Surrogate-model predictions

ML-predicted HSE06 gives a nearest-neighbor pair of W on the Zn site and substitutional Lu on the In sublattice in InGaZnO4 [P2/m] (an ordered alloy) a reaction energy gain for Lu_In(0) + W_Zn(+3) → Lu_In–W_Zn(+3) of 0.04 eV.

estimated HSE06 predicts that substitutional Ti on the Al sublattice beside Ni substituting for Al in α-Al2O3 has a binding energy (positive if they attract) (between neutral defects) of 2.66 eV.